crystal & functional & energy per unit interface area [J/m2] \\
\hline
MgB2 on GaSb(001) & ML-r²SCAN & 0.83 \\
CoGa3 on diamond(111) & ML-r²SCAN & 3.30 \\
film of ErZn12 on β-Ga2O3(100) & ML-r²SCAN & -0.95 \\
film of Tm on ZnO(0001) & ML-r²SCAN & -7.10 \\
film of RuSb on AlP(001) & ML-r²SCAN & 0.88 \\
film of WB2 on O-terminated diamond(001) & ML-r²SCAN & -1.24 \\
film of Ni2Ga3 on AlGaSb2(001) & ML-r²SCAN & 0.95 \\
film of HfGe2 on AlP(110) & ML-r²SCAN & 0.73 \\